Within ML-r2SCAN with hybrid band edges, a-Hf$_2$Lu$_2$O$_7$/4H-SiC (remark: a learned potential made the glass; this method failed a lab check) is found to have an electron barrier of 0.56 eV.
orthorhombic Ti$_3$MoC$_4$ in Cmcm was studied in ML-r²SCAN, where its bulk modulus equals 290 GPa.
BaF$_2$(111) deposited on MgB$_9$N(10-11) was studied in ML-r2SCAN+rVV10 with HSE06 band edges, where its valence offset (film less substrate) equals -4.85 eV.
Within ML-r²SCAN, a neutral O vacancy in Sr2Cr2O5 in P4/mmm (O-rich) is found to have a formation energy of 3.93 eV.
The point defect Ba$_{\mathrm{Y}}$ in YAM (YAM) (defect formation energy minimized over growth conditions) was studied in ML-r2SCAN with HSE06 band edges (remark: further charges may be stable), where its formation energy with Fermi level in mid gap equals 0.88 eV.
Within ML-r2SCAN+U, orthorhombic thallium manganese fluoride in Imma is found to have a hole mass of 10.3 m_e.
GaAs0.125P0.875/Ge on GaAs(001) was studied in ML-HSE06 with spin–orbit coupling (remark: this method failed a lab check), where its electron barrier from the first layer into the second equals -0.04 eV.
Within ML-r2SCAN+rVV10, Si–Al–Zr–O glass (19.3 at.% Si, 10.9 at.% Al, 4.9 at.% Zr and 64.9 at.% O) (remark: a learned potential made the glass) is found to have a formation energy of -3.10 eV/atom.
monoclinic Tl$_2$W$_3$MoO$_{12}$ in C2/m was studied in ML-r2SCAN+U, where its shear modulus equals 78 GPa.
Within ML-r2SCAN+rVV10, orthorhombic Zn$_2$SnSiN$_4$(010) in Pmn2$_1$ is found to have an ionization potential of 5.47 eV.
MoSe$_2$(0001) with an Y$_2$Ge$_2$O$_7$(100) overlayer was studied in ML-r2SCAN+rVV10 (remark: this method failed a lab check), where its work of separation equals 0.27 J/m².
Within ML-r2SCAN, quasi-harmonic to first order, tetragonal LiSiC$_2$ in I4$_1$/a is found to have a mean linear thermal expansion at 300 K by r2SCAN of 10.2 10⁻⁶/K.
C20H17NO in P-1 was studied in ML-HSE06 with spin-orbit coupling, where its predicted band gap equals 3.43 eV.
amorphous Si20H26N42W12 at 2.465 g/cm³ was studied in ML-r2SCAN+rVV10 (remark: a learned potential made the glass), where its Young's modulus equals 162 GPa.
Within ML-r²SCAN, the (01-12) surface of CrCuO2 in R-3m (from the bulk band edges) is found to have an ionization potential of 4.91 eV.
trigonal Y$_3$Mg$_2$Al$_9$Ga$_7$C$_4$ in P-3 was studied in ML-r²SCAN, where its predicted band gap equals 0.00 eV.
Within ML-HSE, AsSbTeSe glass (atomic ratio As:Sb:Te:Se = 6:22:32:40) (remark: a learned potential made the glass) is found to have a predicted gap without tail states of 1.37 eV.
Co and N on each other's sites in Co3N in P3221 (charge: 0) was studied in ML-r²SCAN, where its energy to exchange two nearby atoms equals 3.48 eV.
The point defect O$_{\mathrm{i}}$ in monoclinic SrHfMgGeO$_6$ in C2/m (defect formation energy minimized over growth conditions) was studied in ML-r2SCAN with HSE06 band edges (remark: further charges may be stable), where its formation energy with Fermi level in mid gap equals 2.18 eV.
Within ML-r2SCAN+rVV10, MoSe$_2$(0001) with a La$_2$TiO$_5$(001) overlayer (remark: this method failed a lab check) is found to have a work of separation of 0.41 J/m².
tetragonal Nb$_4$NiAs in P4/mcc was studied in ML-r²SCAN, where its shear modulus equals 102 GPa.
Within ML-r²SCAN, the neutral point defect Va$_{\mathrm{V}}$ in monoclinic Zr$_5$O$_2$V$_5$ in C2/m (V-rich growth conditions) is found to have a formation energy of 1.70 eV.
Within ML-r²SCAN, the (100) surface of Fe11In in Cmmm is found to have a surface energy of 2.03 J/m2.
Within ML-r2SCAN+rVV10, InIH2 in P-1 is found to have a hole mass of 0.99 m_e.